Approximate values: calculated results with some random noise added.

Within the approximate DFT-HSE06 approximation, the (-/3-) level's depth below the conduction band minimum for a Ga substitutional on Hf next to a Sr substitutional on Hf (GaHf–SrHf) in ordered Hf0.5Zr0.5O2 (Pc, ordered arrangement of the alloy atoms) (remark: the host may rearrange around Ga_Hf–Sr_Hf(-1)) takes the value about 3.81 eV.
For Zr on Ga's site next to a vacancy of O in β-Ga2O3 (C2/m) (remark: Zr_Ga–v_O(+3) has rearranged away from the named sites), the (3+/+) level's depth below the conduction band minimum expected from approximate DFT-HSE06 is about 1.9 eV.
Approximate DFT-HSE06 | Sb on Si's site next to interstitial F in zinc-blende SiGe (F-43m, an ordered alloy) (remark: Sb_Si–F_i(+2) can rearrange into a lower defect; at or just beyond a band edge in HSE06) | (2+/0) level's depth below the conduction band minimum | 1.20 eV
Checked the approximate DFT-HSE06 (-/2-) level's depth below the conduction band minimum for C on O's site next to Mg on Hf's site in HfZrO4 (Pc, an ordered alloy) and got 1.6 eV.
The approximate DFT-HSE06 donor ionization energy (+/0) for a N substitutional on O next to interstitial H (N_{O}–H_{i}) in periclase (magnesium monoxide) is 5.7 eV.
What does approximate DFT-HSE06 give for the donor ionization energy (+/0) of a P substitutional on Si next to a Ti substitutional on Hf (PSi–TiHf) in hafnon (hafnium(IV) silicate)? 4.02 eV.
Approximate DFT-HSE06 (2-/4-) level's depth below the conduction band minimum for a Ge substitutional on Al next to a Hf substitutional on Al (GeAl–HfAl) in alpha-aluminum(III) oxide (R-3c) (remark: some electrons of Ge_Al–Hf_Al(-4) may be the host's own; Ge_Al–Hf_Al(-4) may not be converged; the host may rearrange around Ge_Al–Hf_Al(-4)): -0.20 eV.
Applied to Ga on In's site next to interstitial F in bixbyite In2O3 (Ia-3) (remark: Ga_In–F_i(+2) can rearrange into a lower defect; Ga_In–F_i(+1) can rearrange into a lower defect; Ga_In–F_i(+1) is lower with its parts further apart; Ga_In–F_i can rearrange into a lower defect), approximate DFT-HSE06 gives the (2+/+) level's depth below the conduction band minimum as 3.17 eV.
Note that the approximate DFT-HSE06 (-/2-) level's depth below the conduction band minimum for a Si vacancy next to interstitial H (V_{Si}–H_{i}) in sinoite (disilicon dinitride oxide) (remark: the host may rearrange around v_Si–H_i(-1)) is about 3.40 eV.
The approximate DFT-HSE06 functional places the (0/-) level's depth below the conduction band minimum for a Be substitutional on Al next to a C substitutional on As (BeAl–CAs) in B3 aluminium arsenide (remark: Be_Al–C_As(0) may not be converged) at 2.02 eV.
The (3+/+) level's depth below the conduction band minimum obtained with approximate DFT-HSE06 for a C-on-Si antisite defect next to interstitial O (C_{Si}–O_{i}) in 4H-carborundum (remark: C_Si–O_i(+3) can rearrange into a lower defect; the host may rearrange around C_Si–O_i(+3); C_Si–O_i(+1) can rearrange into a lower defect; C_Si–O_i can rearrange into a lower defect) is about 2.88 eV.
For S on C's site next to interstitial C in C (Fd-3m) (remark: the host may rearrange around S_C–C_i(0); the host may rearrange around S_C–C_i(-1)), we find the approximate DFT-HSE06 (0/-) level's depth below the conduction band minimum to be 0.56 eV.
The (-/2-) level's depth below the conduction band minimum obtained with approximate DFT-HSE06 for a Sn substitutional on In next to a Ga vacancy (SnIn–VGa) in CuAu-I ordered In0.5Ga0.5As (P-4m2, ordered arrangement of the alloy atoms) (remark: Sn_In–v_Ga can rearrange into a lower defect) is about 0.1 eV.
We consider N on a lattice site next to S on a lattice site (NC–SC) in diamond (carbon) (remark: N_C–S_C(-1) has rearranged away from the named sites; N_C–S_C(-2) has rearranged away from the named sites; at or just beyond a band edge in HSE06), for which the approximate DFT-HSE06 (-/2-) level's depth below the conduction band minimum is 0.28 eV.
The (0/-) level's depth below the conduction band minimum that approximate DFT-HSE06 assigns to a Si substitutional on B next to a N vacancy (SiB–VN) in zinc-blende boron nitride is 1.43 eV.
Using approximate DFT-HSE06, we find that the (2-/3-) level's depth below the conduction band minimum for C on Si's site next to a vacancy of Si in zinc-blende SiGe (F-43m, an ordered alloy) (remark: C_Si–v_Si(-2) can rearrange into a lower defect; C_Si–v_Si(-3) can rearrange into a lower defect; C_Si–v_Si can rearrange into a lower defect; at or just beyond a band edge in HSE06) is about 0.04 eV.
Going by approximate DFT-HSE06, the (4+/2+) level's depth below the conduction band minimum for an O vacancy next to an O vacancy (VO–VO) in monoclinic gallium sesquioxide (remark: v_O–v_O(+4) has rearranged away from the named sites) should be 2.49 eV.
The entry for Au on Si's site next to interstitial Fe in diamond cubic Si (Fd-3m) (remark: at or just beyond a band edge in HSE06) records the approximate DFT-HSE06 (-/2-) level's depth below the conduction band minimum as -0.19 eV.
